- (0001)-oriented GeSeS3 surface (space group P-31m): ML-r2SCAN+rVV10 surface formation energy 0.13 J m⁻²
- Mg3HgTe4 (space group Pnnm), V_Te^{×}, Te-rich: ML-r2SCAN+rVV10 E_form 2.10 eV
- carbon (0001) (graphite structure)–platinum (001) interface: ML-r2SCAN+rVV10 (remark: this method failed a lab check) reversible work per unit area to separate the interface into two free surfaces 0.61 J m⁻²
- B3In (space group Pm-3m): ML-GGA-PBEsol electrical resistivity at 300 K 7.7 μΩ-cm